Estimates for ideal, clean interfaces

N-terminated Ta2N (11−21) (ε-Fe2N structure) covered by Pt (001) was studied in ML-r2SCAN+rVV10 (remark: this method has passed no lab check, and failed one on pairs that react), where its work of separation equals 3.3 J m-2.
Within ML-r2SCAN+rVV10, a film of MoC (10-10) (P-6m2) on RbN3 (112) (I4/mcm) (remark: this method failed a lab check: work of separation) is found to have a work of separation of 0.7 J m-2.